1. La-As-Se glass (35 at.% As and 6 at.% Se, balance La): ML-r²SCAN+rVV10 (remark: a learned potential made the glass) formation energy E_f -1.26 eV atom⁻¹